{"compound": "K2PdO2", "space_group": "Immm", "system": "(001) surface", "method": "ML-DFT (r2SCAN)", "VBM depth below vacuum [eV]": 1.45}
{"compound": "amorphous Si48Mg29Sr23 oxide", "method": "ML-r2SCAN with HSE06's shift", "remark": "a learned potential made the glass; this method failed a lab check", "estimated E_Tauc [eV]": 5.93}
{"compound": "Ca₂Au₂Pb", "space_group": "P4/mbm", "system": "Au hopping between interstitial positions, path: the easiest", "method": "ML-r2SCAN on a learned potential's paths", "E_m [eV]": 0.22}
{"compound": "MgS0.875Se0.125/GaAs on Ge(110)", "method": "ML-HSE06 + spin-orbit coupling", "remark": "this method failed a lab check", "conduction band offset ΔE_c (positive if lower in MgS₀.₈₇₅Se₀.₁₂₅) [eV]": -0.49}
{"compound": "FeGa₂F₉", "space_group": "P3̄m1", "method": "ML-r2SCAN+U", "effective hole mass [m0]": 4.0}
{"compound": "CaCoHf₂Ga₄", "space_group": "Cmcm", "method": "ML-hybrid DFT (HSE06)", "estimated E_gap [eV]": 0.00}
{"compound": "P4₂/mmc PtS(101)/Pna2₁ ZnSiN₂(010) heterojunction", "method": "ML-r2SCAN+rVV10 with HSE06 band edges", "valence band offset ΔE_v (positive if lower in ZnSiN₂) [eV]": 1.49}
{"compound": "4H-SiC–BeₓSr₁₋ₓO (x = 0.7) interface", "method": "ML-r2SCAN with hybrid band edges", "remark": "a learned potential made the glass; this method failed a lab check", "conduction band offset (CBO, barrier for electrons) [eV]": 0.84}
{"compound": "La₂Au₂Pb", "space_group": "Immm", "method": "ML-r2SCAN+rVV10", "plasma frequency ω_p [eV]": 3.72}
{"compound": "In₀.₆₈₇₅Ga₀.₃₁₂₅As₀.₈₁₂₅P₀.₁₈₇₅/Al₀.₁₂₅Ga₀.₈₇₅As₀.₁₈₇₅Sb₀.₈₁₂₅ heterojunction, coherently strained to (110)-oriented GaSb", "method": "ML-HSE06 + spin-orbit coupling", "remark": "this method failed a lab check", "conduction band offset ΔE_c (positive if lower in In₀.₆₈₇₅Ga₀.₃₁₂₅As₀.₈₁₂₅P₀.₁₈₇₅) [eV]": 0.78}
{"compound": "amorphous Si25.5Y11Al2.7O39.5N21.3", "method": "ML-r2SCAN+rVV10", "remark": "a learned potential made the glass", "tensile modulus [GPa]": 125}
{"compound": "Mg₃GaCY", "space_group": "C2/m", "method": "ML-DFT (r2SCAN)", "plasma frequency ω_p [eV]": 3.12}